These calculated values have been blurred a little, so none is exact

We ran approximate hybrid DFT (HSE06) on the complex formed by a Sn atom occupying a Hf lattice site and Cu at an interstitial site in m-hafnium(IV) oxide and found that its (+/2+) level relative to the valence band maximum is 2.44 eV.